Machine-learning estimates, not calculations

4H-SiC, complex of a Cl_C substitution and an extra, interstitial Mn atom by estimated HSE06 => binding energy with the Fermi level at mid-gap 0.47 eV
α-quartz SiO2 (P3221), nearest-neighbour pair of an extra C atom between lattice sites and substitutional C on the O site by ML-predicted HSE06 => binding energy associated with C_O(0) + C_i(0) → C_O–C_i(0) 4.28 eV
monoclinic HfO2, nearest-neighbor pair of interstitial lithium and interstitial fluorine by ML-HSE06 => binding energy (positive if they attract) (F_i(-1) + Li_i(-1) → F_i–Li_i(-2)) 0.16 eV
silicon, 1NN complex of one Si atom in an interstitial position with an extra Cr atom between lattice sites by estimated HSE06 => binding energy of the 0 complex 2.24 eV